# A fitted model's guesses for possibly hypothetical materials

* Fe7Ir24Au (I4/mmm): ML-r2SCAN interband ε2 at 3 eV 20
* iron aluminum silicide Fe6AlSi5 (#71): ML-r2SCAN interband ε2 at 3 eV 15
* yttrium zinc germanide YZn2Ge (#63): ML-r2SCAN interband ε2 at 3 eV 19
* hafnium iridium hydride HfIr3H (#221): ML-r2SCAN interband ε2 at 3 eV 25